Approximate values: calculated results with some random noise added.

At the approximate r2SCAN (Ansatz, unrelaxed) level, the segregation energy E_seg from the bulk for sample 2 of the Si₀.₅Ge₀.₅/amorphous Ti₀.₆₂(Si,Ge)0.38 junction with Si replaced by Sb at site 3 of plane 2 (neighbour shell of 1 Ti, 2 Ge and 2 Si) is -0.84 eV.
Here the segregation energy E_seg from the bulk for the In-on-Si defect in atomic layer 2 (site 3, next to 4 Si atoms) of the Si/amorphous Zr₀.₅₀Si₀.₅₀ junction, sample 1 is given by approximate r2SCAN (VASP, relaxed) as -0.70 eV.
The approximate r2SCAN (Ansatz, on VASP's structure, spin orbit: False) prediction for the segregation energy E_seg from the bulk of sample 10 of silicon contacted by amorphous Ti₀.₅₀Si₀.₅₀ with the Si atom at site 2 of plane 1 (adjacent to 2 Ti and 2 Si) replaced by Sn is -0.58 eV.
Result for B substituting for Si in atomic plane 1 of the interface between amorphous Ti₀.₃₃(Si,Ge)0.67 and Si₀.₅Ge₀.₅ (site 1, coordinated by 2 Ge and 2 Si, sample 2), approximate r2SCAN (Ansatz, on VASP's structure, k points: 4) level, segregation energy E_seg from the bulk: about 0.2 eV.
The table lists the approximate HSE06+SOC segregation energy E_seg from the bulk for As for Si in plane 2 (site 2, with 1 Zr and 4 Si as neighbours) at a contact of amorphous Zr0.50Si0.50 on Si, sample 2 as -0.77 eV.
Q: What is the approximate HSE06+SOC segregation energy E_seg from the bulk for the indium impurity in a cavity of the amorphous Mo₀.₃₃Si₀.₆₇ overlayer at its contact with the silicon substrate (site 2, neighbouring 1 Mo and 7 Si, sample 3)? A: -0.98 eV.
As for substitutional P on the Si site (site 3, 5 Ti and 2 Ge neighbors) in the amorphous Ti₀.₆₂(Si,Ge)0.38 contact film on Si₀.₅Ge₀.₅ (sample 1), the segregation energy E_seg from the bulk with approximate HSE06+SOC comes out at about -1.51 eV.
The approximate HSE06+SOC prediction for the segregation energy E_seg from the bulk of Sb substituting for Ge in plane 1 at the interface of amorphous Ti₀.₃₃(Si,Ge)0.67 on Si₀.₅Ge₀.₅ (site 4, with 2 Ti, 2 Ge and 1 Si neighbors, sample 2) is -1.39 eV.
In the case of Se for Si in plane 1 (site 3, with 6 Ti and 2 Si as neighbours) at a contact of amorphous Ti0.50Si0.50 on Si, sample 11, the segregation energy E_seg from the bulk from approximate HSE06+SOC is about -2.1 eV.
The approximate r2SCAN (VASP, relaxed) prediction for the segregation energy E_seg from the bulk of the Sn-on-Si substitution with 6 Ti and 2 Si neighbours in the film of the a-Ti₀.₅₀Si₀.₅₀-on-Si contact (site 1, sample 11) is 0.34 eV.
With the approximate r2SCAN (VASP, unrelaxed) functional, the segregation energy E_seg from the bulk for S for Si in the film (site 1, with 2 Ti and 3 Si as neighbours) at a contact of amorphous Ti0.50Si0.50 on Si, wide sample 3 works out to -1.63 eV.
For the As-for-Ge substitution in the amorphous layer of the Ti₀.₅₀(Si,Ge)0.50/Si₀.₅Ge₀.₅ junction (wide sample 3, site 17, local environment: 5 Ti, 1 Ge, 3 Si), we find the approximate HSE06+SOC segregation energy E_seg from the bulk to be about -1.15 eV.
Evaluating the segregation energy E_seg from the bulk for the selenium dopant at void site 2, surrounded by 3 Ti and 7 Si atoms, in an amorphous Ti₀.₅₀Si₀.₅₀ contact layer on silicon (wide sample 2) with approximate r2SCAN (VASP, relaxed) gives about -2.10 eV.
Checked the approximate HSE06+SOC segregation energy E_seg from the bulk for the Al-on-Si substitution with 5 Ti and 3 Si neighbours in the film of the a-Ti₀.₅₀Si₀.₅₀-on-Si contact (site 5, sample 1) and got about -1.4 eV.
What does approximate HSE06+SOC give for the segregation energy E_seg from the bulk of the B-on-Si defect in atomic layer 5 (site 3, next to 4 Si atoms) of the Si/amorphous Ti₀.₅₀Si₀.₅₀ junction, sample 6? -0.4 eV.
In the approximate r2SCAN (VASP, relaxed) description of a-Ti₀.₅₀(Si,Ge)0.50/Si₀.₅Ge₀.₅ (contact sample 9, dopant: Ga on Ge, plane 5, site 3, NN: 3 Ge, 1 Si), the segregation energy E_seg from the bulk is -0.2 eV.
The approximate HSE06+SOC value of the segregation energy E_seg from the bulk for Sb for Si in plane 5 (site 3, with 4 Si as neighbours) at a contact of amorphous Ni0.50Si0.50 on Si, sample 4 is -0.7 eV.
